Surrogate-model predictions

ML-estimated HSE06 run on diamond-cubic Ge (Fd-3m), Si on Ge's site next to interstitial Mn (remark: shallow levels aren't counted) finished: (+2/+1) level relative to the valence band maximum = 0.17 eV
ML-predicted HSE06 run on wurtzite gallium nitride, Y_Ga–Na_Ga center finished: pair binding energy (positive = bound) for Na_Ga^{-1} + Y_Ga^{0} -> (Na_Ga–Y_Ga)^{-1} = 0.07 eV
ML-predicted HSE06 run on monoclinic zirconia, P_Zr–La_Zr center finished: pair binding energy (positive = bound) for neutral pair from neutral constituents = 4.45 eV
surrogate HSE06 run on alpha-quartz silica, Fe_Si–B_Si center finished: pair binding energy (positive = bound) for neutral pair from neutral constituents = 1.06 eV
surrogate HSE06 run on ZrSiO4 (I41/amd), F on O's site next to Li on Si's site finished: pair binding energy (positive = bound) for F_O^{+1} + Li_Si^{+2} -> (F_O–Li_Si)^{+3} = 0.99 eV
ML-estimated HSE06 run on 4H-SiC (P63mc), Te on C's site next to interstitial vanadium (V, which isn't a vacancy) (remark: shallow levels aren't counted) finished: (+4/+3) level relative to the valence band maximum = 0.65 eV
ML-predicted HSE06 run on wurtzite aluminum nitride, Mo_Al–B_Al center finished: pair binding energy (positive = bound) for B_Al^{0} + Mo_Al^{0} -> (B_Al–Mo_Al)^{0} = 0.34 eV
ML-HSE06 run on beta-silicon nitride, K_Si–Hf_Si center finished: pair binding energy (positive = bound) for Hf_Si^{0} + K_Si^{-2} -> (Hf_Si–K_Si)^{-2} = 0.58 eV
ML-predicted HSE06 run on 2H-WS2 (P63/mmc), B on W's site next to Ge on W's site finished: pair binding energy (positive = bound) for neutral pair from neutral constituents = 0.36 eV
ML-r2SCAN run on rutile titanium dioxide, Br–vacancy pair moving on the O sublattice, +3 charge state finished: migration barrier = 1.78 eV
ML-estimated HSE06 run on monoclinic HZO (HfZrO4) (#7), Cd_Zr–Al_Zr center, an ordered alloy (remark: shallow levels aren't counted) finished: (-1/-3) level relative to the valence band maximum = 1.68 eV
ML-HSE06 run on molybdenite (molybdenum disulfide) (#194), K_i–C_S center finished: pair binding energy (positive = bound) for neutral pair from neutral constituents = 1.54 eV
ML-predicted HSE06 run on cubic indium phosphide (#216), S_P–B_In center finished: pair binding energy (positive = bound) for Fermi level in the middle of the gap = -0.06 eV
surrogate HSE06 run on hafnon (hafnium silicate), H_i–Sb_Si center finished: pair binding energy (positive = bound) for neutral pair from neutral constituents = 3.89 eV
estimated HSE06 run on wurtzite beryllium oxide, Zr_Be–As_Be center (remark: shallow levels aren't counted) finished: (-3/-4) level's depth below the conduction band minimum = 0.01 eV
ML-estimated r2SCAN run on fcc copper, Lu–vacancy pair moving on the Cu sublattice finished: migration barrier = 0.96 eV